Rough figures, taken from calculations and perturbed at random

The S-on-O substitution immediately neighbouring substitutional Nb on the Hf site in monoclinic HfO2 (P21/c) was studied in approximate HSE06 (remark: some electrons of Nb_Hf–S_O(-2) may be the host's own; a level of Nb_Hf–S_O may be missing), where its fixed-charge binding energy (q = -2) equals 0.43 eV.